Machine-learning estimates, not calculations

Compound & Symmetry & System & Method & Remark & Result \\
\hline
garnet Y3Al5O12 & - & +1 state of interstitial Br atoms & estimated r2SCAN & - & rate-limiting migration barrier 1.08 eV \\
wurtzite GaN & P63mc & Ag atom occupying a Ga site next to a C atom occupying a N site & surrogate HSE06 & - & Fermi-level-dependent binding energy at the valence band's top 4.41 eV \\
HfZrO4 & Pc & nearest-neighbour pair of Ta occupying one Hf site and the Ca_Hf substitutional defect, an ordered alloy & ML-HSE06 & - & binding energy of the +1 complex 0.22 eV \\
4H-SiC & P63mc & nearest-neighbour configuration of the C vacancy and an interstitial Li atom & estimated HSE06 & shallow levels aren't counted & 0/-1 ionization level above the VBM 2.14 eV \\
monoclinic Ga2O3 & - & complex of Ta substituting for Ga and the Be interstitial at nearest-neighbour separation & ML-HSE06 & - & binding energy with pair and constituents neutral 0.36 eV \\
2H-WSe2 & P63/mmc & complex of Hf at a W site and Ti substituting for W & ML-HSE06 & - & binding energy (positive if they attract) (between neutral defects) 0.2 eV \\
bixbyite In2O3 & - & La_In substitutional defect and substitutional Lu on the In site on neighbouring sites & estimated HSE06 & - & binding energy evaluated at the host's own trapped hole's level 0.1 eV \\
quartz-type GeO2 & - & complex of a Cd_Ge substitution and Zn on the Ge site & ML-HSE06 & shallow levels aren't counted & transition level above valence band (+1/0) 0.66 eV \\
CuAu-I ordered InGaAs2 & P-4m2 & nearest-neighbour pair of Cl occupying one As site and one Cl atom in place of a host As atom, an ordered alloy & surrogate HSE06 & - & binding energy for Cl_As(0) + Cl_As(+1) → Cl_As–Cl_As(+1) 0.59 eV \\
zinc-blende CdTe & - & substitutional Br on the Te site immediately neighbouring a single Ag atom replacing Cd & ML-estimated HSE06 & - & binding energy for all-neutral constituents 1.9 eV \\
ceria (CeO2) & Fm-3m & first-neighbour pair formed by As occupying one Ce site and Sc on the Ce sublattice & ML-estimated HSE06 & - & pair binding energy at total charge -4 0.02 eV \\
rock-salt MgO & - & Zr on Mg's site next to a vacancy of O & ML-HSE06 & - & binding energy with the Fermi level at the conduction band's bottom 1.02 eV \\
anatase TiO2 & I41/amd & nearest-neighbor pair of an extra, interstitial Cl atom and a Mg_Ti substitution & ML-estimated HSE06 & shallow levels aren't counted & -2/-3 thermodynamic level below the CBM 0.19 eV \\
monoclinic ZrO2 & - & interstitial Al in the -1 charge state & ML-estimated HSE06 & - & migration barrier 2.12 eV \\
diamond & - & complex of Ni at an interstitial site and B at a site normally held by C at nearest-neighbour separation & surrogate HSE06 & - & binding energy of the -1 complex 0.25 eV \\
bixbyite Y2O3 & - & interstitial P [+3] & ML-estimated r2SCAN & - & migration enthalpy 1.84 eV \\